Approximate values: calculated results with some random noise added.

For the SrZrO3/KNbO3 heterojunction (substrate: SrZrO3(001)) (remark: this method failed a lab check: barrier for electrons), the conduction band offset of KNbO3 with respect to SrZrO3 at the approximate dielectric-dependent hybrid with spin–orbit coupling level of theory is -2.59 eV.
Going by approximate HSE06 with spin–orbit coupling, the conduction band offset of InP with respect to GaAs0.0625Sb0.9375 for the GaAsSb (Sb content 93.75%)/InP heterojunction (substrate: InP(001)) should be about -0.65 eV.
At the approximate HSE06 with spin–orbit coupling level, the conduction band offset of In0.1875Al0.8125N with respect to In0.3125Al0.6875N for In0.3125Al0.6875N/In0.1875Al0.8125N on ZnO(0001) is 0.5 eV.
Entry for the InP/In0.75Al0.25As0.5P0.5 heterojunction (substrate: InP(001)): approximate HSE06 with spin–orbit coupling conduction band offset of In0.75Al0.25As0.5P0.5 with respect to InP = about 0.38 eV.
